According to ML-r2SCAN and r2SCAN+rVV10, CuRb2S4Ta (Fddd) has a static dielectric constant κ of 6.48.
At the ML-DFT-r2SCAN level, a neutral Pb vacancy in Pb2GeTeSe2 (P3m1) (Pb-rich) shows a ΔEf of 1.11 eV.